Estimates for ideal, clean interfaces

## film of molybdenum digermanide (001) on TiRu(110)
ML-predicted r2SCAN+rVV10 results
work of separation: 3.83 J/m²

## C2/m Pt3Si(11-1) on Fm-3m Co2MnGa(100)
ML-predicted r2SCAN+rVV10 results
work of separation: 4.27 J/m²